Surrogate-model predictions

Within ML-HSE06, a complex of the Ti-on-Ga substitution and Nb at a site normally held by Ga at nearest-neighbour separation in β-Ga2O3 is found to have a binding energy (positive if they attract) (Fermi level at the host's own trapped hole's level) of -0.58 eV.
Within ML-estimated HSE06, a nearest-neighbor pair of interstitial H and Fe replacing a Si atom in alpha-quartz SiO2 (P3221) is found to have an energy released by the reaction Fe_Si(-1) + H_i(-1) → Fe_Si–H_i(-2) of -0.78 eV.
Within surrogate HSE06, one C atom in an interstitial position adjacent to K at an interstitial site in 4H-SiC (P63mc) is found to have a binding energy associated with C_i(+1) + K_i(+1) → C_i–K_i(+2) of 0.03 eV.
Within estimated HSE06, interstitial F next to interstitial vanadium (V, which isn't a vacancy) in bixbyite In2O3 (Ia-3) is found to have an E_bind (Fermi level at the host's own trapped hole's level, positive means attraction) of 0.38 eV.